Machine-learning estimates, not calculations

| Formula | Space group | System | Functional | Remark | Result |
|---|---|---|---|---|---|
| monoclinic O2Zr | - | defect pair of vanadium at an interstitial site and an arsenic substitutional on oxygen | estimated HSE06 | shallow levels aren't counted | ε(+/2+) − Ev 2.63 eV |
| alpha-GaN | - | defect pair of vanadium at an interstitial site and a tellurium substitutional on nitrogen | ML-estimated HSE06 | shallow levels aren't counted | ε(3+/4+) − Ev 0.82 eV |
| cubic TeZn | - | F_Te-Al_Zn complex | ML-estimated HSE06 | shallow levels aren't counted | ε(2−/0) − Ev 2.24 eV |
| HfO4Si | #141 | Lu_Hf-Be_Si complex | ML-estimated HSE06 | shallow levels aren't counted | ε(2−/−) − Ev 1.88 eV |
| MgO | Fm-3m | As on Mg's site next to Te on O's site | estimated HSE06 | shallow levels aren't counted | ε(+/2+) − Ev 2.52 eV |
| monoclinic Ga2O3 | - | Cl_i-Fe_Ga complex | ML-estimated HSE06 | shallow levels aren't counted | ε(−/0) − Ev 3.55 eV |
| zincblende SZn | - | V_Zn-Y_Zn complex | surrogate HSE06 | shallow levels aren't counted | ε(−/+) − Ev 0.63 eV |
| c-In2O3 | - | F_i-Na_In complex | ML-predicted HSE06 | shallow levels aren't counted | ε(−/0) − Ev 0.96 eV |
| Si2N2O | Cmc21 | Ge on Si's site next to Sr on Si's site | estimated HSE06 | shallow levels aren't counted | ε(0/+) − Ev 0.76 eV |
| O4SiZr | #141 | C_i-Zn_Zr complex | estimated HSE06 | shallow levels aren't counted | ε(0/2+) − Ev 3.11 eV |
| tetragonal rutile O2Sn | - | O_i-S_O complex | ML-predicted HSE06 | shallow levels aren't counted | ε(0/2+) − Ev 2.09 eV |
| α-Al2O3 | #167 | V_Al-Re_Al complex | ML-predicted HSE06 | shallow levels aren't counted | ε(2−/−) − Ev 4.24 eV |
| o-HfO2 | #29 | Te_O-Ni_Hf complex | ML-HSE06 | shallow levels aren't counted | ε(4−/3−) − Ev 5.87 eV |
| cubic AsB | - | Mn_i-V_B complex | surrogate HSE06 | shallow levels aren't counted | ε(−/0) − Ev 0.62 eV |
| molybdenite (MoS2) | #194 | V_S-Hf_Mo complex | ML-estimated HSE06 | shallow levels aren't counted | ε(−/0) − Ev 0.11 eV |
| 2H-WS2 | P63/mmc | F on S's site next to interstitial H | estimated HSE06 | shallow levels aren't counted | ε(−/0) − Ev 1.39 eV |